# Neural-network predictions for possibly hypothetical materials

Calculations on orthorhombic Ga4O7Sr (Pmn2_1) with ML-HSE yield an electronic permittivity of 3.01.
With an ML model of a dielectric-dependent hybrid with spin–orbit coupling, we obtain for SrSnO3/BaZrO3 on Ba0.5Ca0.5ZrO3(001) (remark: this method failed a lab check) an electron barrier from the first layer into the second of 1.47 eV.